Q: What does ML-DFT-PBEsol give for Mg3Bi3Pt10Au8 (space group Pmm2, #25)?
A: The ΔEf is -0.28 eV per atom.

Q: What does ML-r²SCAN+U give for CuGa2O4 (space group P2/c, #13)?
A: The effective mass (holes) is 5.6 mₑ.

Q: What does ML-r²SCAN+rVV10 with HSE06 band edges give for orthorhombic PtSi(100) on cubic CdS(110) (remark: this method failed a lab check)?
A: The barrier height ΦBn is 0.37 eV.

Task: estimate the ML-DFT-r2SCAN result for CsSnF5 (space group Imma, #74).
Answer: effective mass (holes) 10.1 mₑ

Q: What does ML-DFT-HSE06 give for a F(i) center in CaMgF4 (space group Cmc2_1, #36) (remark: further charges may be stable)?
A: The (0/-1) defect level above the top of the valence band is 2.18 eV.

Q: What does ML-DFT-r2SCAN give for the (20-1) surface of Hf4CuGe4 (space group C2/m)?
A: The E_vac − EF is 4.36 eV.

Task: estimate the ML-r²SCAN+rVV10 result for two-layer CrWP2Se6 (remark: this method failed a lab check).
Answer: separation energy per unit area 0.300 J/m²

Q: What does ML-DFT-r2SCAN give for LuNiZn (space group Pnma, #62)?
A: The predicted VBM–CBM gap is 0.00 eV.

Task: estimate the ML-DFT-r2SCAN result for Er3Sc4Hg2Mo9Ir3 (space group P3m1, #156).
Answer: plasma frequency 2.60 eV

Task: estimate the ML-DFT-r2SCAN result for Ag2ZnF8 (space group P2_1/c, #14).
Answer: effective mass (holes) 4.1 mₑ

Task: estimate the ML-HSE06 + spin-orbit coupling result for the GaAs/Zn0.8125Cd0.1875S0.75Te0.25 heterojunction, coherently strained to (001)-oriented GaP (remark: this method failed a lab check).
Answer: conduction-band offset (Zn0.8125Cd0.1875S0.75Te0.25 minus GaAs) -0.12 eV

Task: estimate the ML-r²SCAN+rVV10 with HSE06 band edges result for a trigonal SnS2(0001)/chalcopyrite MgGeP2(110) junction.
Answer: valence-band offset (SnS2 minus MgGeP2) -1.14 eV